a film of ZrO2(001) [P42/nmc] on BP(110) [F-43m] was studied in ML-r2SCAN+rVV10 with HSE06 band edges, where its valence offset (film less substrate) equals -3.8 eV.

Within ML-r2SCAN+rVV10 with HSE06 band edges, F-43m ZnS(100) on F-43m BP(110) is found to have a valence offset (film less substrate) of -1.1 eV.

Within ML-r2SCAN+rVV10 with HSE06 band edges, a film of Nd2O3(0001) [P-3m1] on Cr2O3(0001) [R-3c] (remark: 4f levels left out) is found to have a valence offset (film less substrate) of -0.4 eV.

Within ML-r2SCAN+rVV10 with HSE06 band edges, a film of CaF2(111) [Fm-3m] on PbZrO3(001) [Pbam], coincidence cell 2 is found to have a valence offset (film less substrate) of -3.7 eV.

Within ML-r2SCAN+rVV10 with HSE06 band edges, a film of GeF2(011) [P212121] on GaSe(0001) [P-6m2] is found to have a valence offset (film less substrate) of -1.7 eV.

a film of Ba4Ta2O9(0001) [P63/m] on LaOF(001) [P4/nmm] was studied in ML-r2SCAN+rVV10 with HSE06 band edges, where its valence offset (film less substrate) equals 1.2 eV.

Within ML-r2SCAN+rVV10 with HSE06 band edges, a film of BaSnO3(100) [Pm-3m] on C(110) [Fd-3m], coincidence cell 2 is found to have a valence offset (film less substrate) of -1.1 eV.

a film of Sm2O2S(01-11) [P-3m1] on SnO(001) [P4/nmm] was studied in ML-r2SCAN+rVV10 with HSE06 band edges (remark: 4f levels left out), where its valence offset (film less substrate) equals -1.5 eV.

a film of CdS(11-20) [P63mc] on KZnF3(110) [Pm-3m] was studied in ML-r2SCAN+rVV10 with HSE06 band edges, where its valence offset (film less substrate) equals 2.1 eV.

a film of CoF2(101) [P42/mnm] on Mg3Sb2(01-11) [P-3m1], coincidence cell 4 was studied in ML-r2SCAN+rVV10 with HSE06 band edges, where its valence offset (film less substrate) equals -3.1 eV.

a film of Dy2O2Te(102) [I4/mmm] on SrSi6N8(010) [Imm2] was studied in ML-r2SCAN+rVV10 with HSE06 band edges (remark: 4f levels left out), where its valence offset (film less substrate) equals 1.3 eV.

a film of BiGaO3(010) [Pcca] on SnS(100) [Pnma] was studied in ML-r2SCAN+rVV10 with HSE06 band edges, where its valence offset (film less substrate) equals -1.3 eV.

a film of Ca2Ge(100) [Pnma] on Y2GeO5(20-1) [C2/c] was studied in ML-r2SCAN+rVV10 with HSE06 band edges, where its valence offset (film less substrate) equals 4.9 eV.

Within ML-r2SCAN+rVV10 with HSE06 band edges, a film of K3OI(100) [Pm-3m] on CaNb2O6(010) [Pbcn] is found to have a valence offset (film less substrate) of 2.1 eV.

I41/a CaMoO4(001) on Pnma GeS(100) was studied in ML-r2SCAN+rVV10 with HSE06 band edges, where its valence offset (film less substrate) equals -3.3 eV.

Within ML-r2SCAN+rVV10 with HSE06 band edges, a film of BaSe(100) [Fm-3m] on Al2O3(01-12) [R-3c] is found to have a valence offset (film less substrate) of 2.6 eV.

a film of Pr2O3(110) [Ia-3] on SrMg2As2(0001) [P-3m1], coincidence cell 2 was studied in ML-r2SCAN+rVV10 with HSE06 band edges (remark: 4f levels left out), where its valence offset (film less substrate) equals -3.0 eV.

a film of RbNdS2(0001) [R-3m] on LaOBr(001) [P4/nmm] was studied in ML-r2SCAN+rVV10 with HSE06 band edges (remark: 4f levels left out), where its valence offset (film less substrate) equals 4.4 eV.

Within ML-r2SCAN+rVV10 with HSE06 band edges, a film of CuAlS2(101) [I-42d] on SrSe(100) [Fm-3m] is found to have a valence offset (film less substrate) of -0.1 eV.

Within ML-r2SCAN+rVV10 with HSE06 band edges, a film of CdF2(111) [Fm-3m] on MgI2(0001) [P-3m1] is found to have a valence offset (film less substrate) of -2.7 eV.

Within ML-r2SCAN+rVV10 with HSE06 band edges, a film of CaF2(111) [Fm-3m] on CuInSe2(101) [I-42d] is found to have a valence offset (film less substrate) of -4.8 eV.

Within ML-r2SCAN+rVV10 with HSE06 band edges, a film of BaMg2As2(0001) [P-3m1] on Si(111) [Fd-3m], coincidence cell 3 is found to have a valence offset (film less substrate) of -0.5 eV.

Within ML-r2SCAN+rVV10 with HSE06 band edges, P63mc InN(11-20) on P4/nmm BiOF(001) is found to have a valence offset (film less substrate) of 1.8 eV.

P21/m Zn3Mo2O9(10-2) on Fm-3m HfO2(111) was studied in ML-r2SCAN+rVV10 with HSE06 band edges, where its valence offset (film less substrate) equals 0.2 eV.

a film of SrHfO3(001) [Pnma] on CuInO2(01-12) [R-3m] was studied in ML-r2SCAN+rVV10 with HSE06 band edges, where its valence offset (film less substrate) equals -2.1 eV.

Within ML-r2SCAN+rVV10 with HSE06 band edges, a film of BaMg2As2(10-11) [P-3m1] on CuInSe2(110) [I-42d] is found to have a valence offset (film less substrate) of 0.2 eV.

Within ML-r2SCAN+rVV10 with HSE06 band edges, Pm-3m LaAlO3(110) on Pbam Ca2SnO4(010), fit 2 is found to have a valence offset (film less substrate) of 0.3 eV.

a film of MgTiO3(01-12) [R-3] on CaZnF4(101) [I41/a], coincidence cell 2 was studied in ML-r2SCAN+rVV10 with HSE06 band edges, where its valence offset (film less substrate) equals 2.1 eV.

Within ML-r2SCAN+rVV10 with HSE06 band edges, a film of TlInS2(0001) [P63/mmc] on LiTaO3(11-20) [R3c] is found to have a valence offset (film less substrate) of 4.0 eV.

Within ML-r2SCAN+rVV10 with HSE06 band edges, a film of HgCdTe2(001) [P-4m2] [zincblende (100)] on SrF2(111) [Fm-3m], coincidence cell 2 is found to have a valence offset (film less substrate) of 4.6 eV.

Within ML-r2SCAN+rVV10 with HSE06 band edges, a film of SiO2(101) [P41212] on Sr4P2O(101) [I4/mmm] is found to have a valence offset (film less substrate) of -4.4 eV.

a film of As2Te3(001) [C2/m] on La2O3(0001) [P-3m1], coincidence cell 2 was studied in ML-r2SCAN+rVV10 with HSE06 band edges, where its valence offset (film less substrate) equals 1.8 eV.